Estimates, from a fitted model

ML-estimated cell parameter c [Å]
CoInS$_7$Y$_3$ (P6$_3$, hexagonal), 6.6
PtS$_{0.18}$Te$_{1.82}$ (P-3m1, trigonal), 9.7
KScSe$_2$ (R-3m, rhombohedral), 23.8
B$_5$Cl$_3$La$_6$O$_{15}$ (P6$_3$/m, hexagonal), 5.6
Ce$_2$Ge$_2$Sn (P4/mbm, tetragonal), 5.7
H$_4$K$_2$Ni (I4/mmm, tetragonal), 11.8
Li$_4$Sn$_2$Ti (R-3m, rhombohedral), 19.8
I4/mcm Zr5Cu3, 7.5